| crystal | space group | system | theory | remark | result |
|---|---|---|---|---|---|
| YHf2VO8 | I4/mmm | - | ML-r²SCAN+rVV10 | - | κL (avg., isotopically pure, 300 K, r2SCAN-BTE) 4.6 W/m-K |
| BaAl3N3F2 | P321 | - | ML-r²SCAN+rVV10 | - | estimated Eg 3.60 eV |
| cubic LaRu2(100)/trigonal SrMg2Bi2(0001) Schottky contact | - | - | ML-r²SCAN+rVV10 with HSE06 band edges | this method failed a lab check | Schottky barrier Φn 0.46 eV |
| hexagonal niobium diboride (0001)/cubic cesium chloride (110) Schottky contact | - | - | ML-r²SCAN+rVV10 with HSE06 band edges | this method failed a lab check | Schottky barrier Φn 2.68 eV |
| triclinic C14H11N3S2 | P-1, #2 | - | ML-HSE | - | high-frequency dielectric constant 3.27 |
| crystalline TiVN2/amorphous zirconia, with 7 interfacial O atoms per nm² | - | - | ML-r²SCAN | a learned potential made the glass; this method failed a lab check | EWF 5.03 eV |
| AgPd2NiS4 | P42/m | - | ML-HSE | - | estimated Eg 0.25 eV |
| tetragonal RbScSn4(114) slab | I4/mcm, #140 | - | ML-r²SCAN+rVV10 | - | surface energy per unit area 0.56 J/m^2 |
| amorphous titanium lutetium oxide (Lu/(Ti+Lu) = 0.19) | - | - | ML-r²SCAN | a learned potential made the glass | static relative permittivity εr 27.2 |
| InAsSb (Sb content 12.5%)–In0.6875Al0.25Ga0.0625P0.375Sb0.625 heterointerface on GaSb(001) | - | - | ML-HSE06+SOC | this method failed a lab check | valence band lineup (InAs0.875Sb0.125 measured from In0.6875Al0.25Ga0.0625P0.375Sb0.625) -0.15 eV |
| orthorhombic CdZn4Te4S | Imm2, #44 | Al atom occupying a Zn lattice site (Al(Zn)) | ML-HSE | further charges may be stable | (+/0) charge transition level above the VBM 2.02 eV |
| monoclinic Y4Mg2As2Au11 | Pm, #6 | - | ML-r²SCAN | - | incompressibility 100 GPa |